None of the values below was calculated or measured; each is a machine-learned estimate of what the named method would yield. Some random noise has been added.

As for one beryllium atom in place of a host Si atom placed at the Au-on-Si(111) interface (remark: an idealized interface), the segregation energy with surrogate DFT (r2SCAN) comes out at -2.43 eV.
For one sodium atom in an interstitial position at the interface of Hf5Ge3 on Si(110) (remark: an idealized interface), surrogate DFT (r2SCAN) gives the dopant segregation energy (best interface site relative to the semiconductor interior, negative if the interface is preferred) as about -2.20 eV.
Method: surrogate DFT (r2SCAN); property: interfacial dopant segregation energy; structure: the gallium-on-Si substitution at the interface of Hf on Si(110) (remark: an idealized interface); value: about -1.1 eV.
We report the surrogate DFT (r2SCAN) energy of segregation (dopant at the optimal interface site minus dopant in the semiconductor) for an extra zirconium atom between lattice sites at the buried interface of Yb3Si5-covered Ge(001) (remark: an idealized interface) as -1.44 eV.
For aluminum substituting for Si at the interface of TiSb (relaxed from COD 1531830) on SiGe(001) (remark: an idealized interface), the best-site segregation energy expected from surrogate DFT (r2SCAN) is about -0.7 eV.
For an interstitial hafnium atom at the interface that SiGe(110) forms with NiSi (remark: an idealized interface), the best-site segregation energy (interface minus semiconductor interior) at the surrogate DFT (r2SCAN) level of theory is -2.48 eV.
This section concerns one nitrogen atom in place of a host Si atom where Cu3Se2 meets Si(110) (remark: an idealized interface), whose best-site segregation energy (interface minus semiconductor interior) in surrogate DFT (r2SCAN) is -2.6 eV.
Surrogate DFT (r2SCAN) puts the segregation energy per dopant atom for the C_i defect at the junction of Ta0.7La0.3O2.2 and Si(001) (remark: an idealized interface; a learned potential made the glass) at about -0.6 eV.
The surrogate DFT (r2SCAN) data give the interface segregation energy for a single tellurium atom replacing Si at the plane of contact between Zn (hcp) and Si(110) (remark: an idealized interface) as -1.9 eV.
